Machine-learning estimates, not calculations

Crystal  Space group  Case  Functional  Remark  Result
zinc-blende GaP  F-43m  F interstitial adjacent to Zr at a site normally held by Ga  surrogate HSE06  shallow levels aren't counted  ε(+2/0) − E_V 0.03 eV
wurtzite AlN  P63mc  nearest-neighbour configuration of the Na-on-Al substitution and a single S atom replacing N  ML-estimated HSE06  shallow levels aren't counted  transition level above valence band (+2/+1) 0.22 eV
Ge  -  defect pair of a substitutional vanadium dopant and a substitutional Au dopant  surrogate HSE  shallow levels aren't counted  (0/-) CTL above the VBM 0.37 eV
wurtzite GaN  P63mc  nearest-neighbour configuration of the N_i defect and one Ca atom in place of a host Ga atom  estimated HSE06  shallow levels aren't counted  (+2/+1) level measured from the valence band maximum 0.87 eV
4H-SiC  -  Mg_Si-Si_C complex  ML-predicted HSE06  shallow levels aren't counted  ε(+3/+2) referenced to the valence band edge 0.17 eV
BN  F-43m  substitutional As on the B sublattice next to an extra, interstitial Cu atom  ML-predicted HSE06  shallow levels aren't counted  ε(+1/0) referenced to the valence band edge 4.48 eV
zinc-blende ZnS  -  complex of As at a Zn site and an extra, interstitial Cu atom  surrogate HSE06  shallow levels aren't counted  ε(+2/+1) − E_V 1.53 eV
rutile SnO2  -  single Zn atom replacing Sn and Cl on the O sublattice on neighbouring sites  ML-HSE06  shallow levels aren't counted  ε(+1/0) − E_V 0.66 eV
rutile TiO2  -  Fe on Ti's site next to Mo on Ti's site  estimated HSE06  shallow levels aren't counted  transition level above valence band (+4/+3) 0.06 eV
cuprite Cu2O  -  N_O-F_i pair  surrogate HSE06  shallow levels aren't counted  thermodynamic charge transition level (-1/-2) from the valence band 1.48 eV
monoclinic Ga2O3  -  1NN complex of N occupying one O site with an extra O atom between lattice sites  surrogate HSE06  shallow levels aren't counted  transition level for +4/+3 relative to the VBM 0.55 eV
bixbyite Y2O3  -  complex of a Sn atom occupying an Y site and a Cl atom at an interstitial site  estimated HSE06  shallow levels aren't counted  ε(0/-2) − E_V 4.17 eV